The numbers that follow are not calculations or measurements: all are machine-learned estimates of what the specified method would give. Some random noise has been added.

Evaluating the relaxed separation work for the Au(111)/TiN(001) (rock salt structure) stack with 13.4 F atoms per square nanometre between the layers (remark: this method has passed no lab check, and failed one on pairs that react) with ML-r2SCAN+rVV10 gives about 0.8 J m⁻².
System: an overlayer of Pd(001) on W2C(111) (ζ-Fe2N structure) with 7.1e14 atoms/cm² of F at the buried interface (remark: this method has passed no lab check, and failed one on pairs that react); functional: ML-r2SCAN+rVV10; relaxed separation work: 1.0 J m⁻².
Next is an adsorbed Mo atom next to an added Ru atom on top of the layer in single-layer MoS2 (remark: all defects neutral), where ML-HSE06 puts the defect-defect binding energy at about 2.05 eV.
If ML-r2SCAN is used for the a-HfSiO4/Si(001) interface with B at an interstitial site (remark: an idealized interface; a learned potential made the glass), the resulting segregation energy (best interface site versus semiconductor bulk, negative values favour pile-up) is -0.9 eV.
The ML-HSE06 prediction for the binding energy of the complex (positive = bound) for neutral defects of the silver-tantalum pair (AgSi–TaSi) in zinc-blende Si0.5Ge0.5 (F-43m, #216, an ordered alloy) is 0.9 eV.
Within ML-r2SCAN, the segregation energy per atom (most stable interface position minus a position inside the semiconductor) for Cr at an interstitial site at an interface site in the Yb3Si5/SiGe(001) stack (remark: an idealized interface) comes to about -1.6 eV.
The ML-HSE06 data give the binding energy (positive if they attract) (between neutral defects) for the (V_Si–Mn_Ge) defect complex in zinc-blende SiGe (F-43m, an ordered alloy) as 1.85 eV.
For interstitial Hf at the plane of contact between ScGe (CrB type) and Si(110) (remark: an idealized interface), the segregation energy (final minus initial energy as the dopant leaves the semiconductor interior for the best interface site) at the ML-r2SCAN level of theory is -2.95 eV.
Checked the ML-HSE06 incremental binding energy (separate cluster and interstitial minus the combined complex, all neutral) for the Ni interstitial bound to the BeV complex in Si-I and got 2.9 eV.
Applied to a complex of a single Si atom replacing S and an extra F atom on the monolayer at nearest-neighbour separation in single-layer WS2 (remark: all defects neutral), ML-HSE06 gives the defect-defect binding energy as 3.9 eV.
Turning to Co(0001) bonded to Al-terminated V2AlC(0001) (211 MAX structure) with 9.9e14 atoms/cm² of Mn in between (remark: this method has passed no lab check, and failed one on pairs that react), the ML-r2SCAN+rVV10 relaxed separation work amounts to 3.3 J m⁻².
The best-site segregation energy (interface minus semiconductor interior) for interstitial C at the boundary between Si(001) and a film of Mg (remark: an idealized interface), according to ML-r2SCAN, is about -2.2 eV.
What does ML-HSE06 give for the binding energy (neutral pair from neutral constituents, positive = bound) of Ba on Si's site next to Ca on Si's site in zinc-blende SiGe (F-43m, an ordered alloy)? 1.5 eV.
Based on ML-HSE06, the binding energy (positive if they attract) (between neutral defects) for the B_Ge-Cr_Ge associate in zinc-blende Si0.5Ge0.5 (an ordered alloy) is estimated at 0.4 eV.
When P on O's site next to Ta on Sn's site in rutile SnO2 (P42/mnm) is treated with ML-HSE06, the complex binding energy for neutral defects (positive means attraction) is 1.5 eV.
